## Tl2S5 [Pmmn]
ML-r2SCAN+rVV10 results
bulk modulus: 22.3 GPa

## CaMg6Zn2W3N12 [P2, monoclinic]
ML-PBEsol results
bulk modulus: 122 GPa

## Y3SbP2 [P-3m1]
ML-r²SCAN results
bulk modulus: 80 GPa

## CaSnSbF6 [P42nm, tetragonal]
ML-r²SCAN results
bulk modulus: 43.8 GPa

## CaTiSb(PO4)3 [R3c]
ML-r²SCAN results
bulk modulus: 82 GPa

## Hf2Ge2AsTe [P4mm]
ML-r²SCAN results
bulk modulus: 104 GPa

## Ca2CdTeSe2 [Cmc21, orthorhombic]
ML-r2SCAN+rVV10 results
bulk modulus: 37.8 GPa

## Tb2Th2O7 [Fd-3m]
ML-r2SCAN+rVV10 results
bulk modulus: 172 GPa

## CrCoGe [P63/mmc, hexagonal]
ML-r²SCAN results
bulk modulus: 145 GPa

## Cs2SnHBrCl6 [P-1, triclinic]
ML-r2SCAN+rVV10 results
bulk modulus: 12.4 GPa

## KNa2Al3AsP3 [Imm2, orthorhombic]
ML-r2SCAN+rVV10 results
bulk modulus: 43.8 GPa

## Sc3Co4Al [Pmmm, orthorhombic]
ML-r²SCAN results
bulk modulus: 110 GPa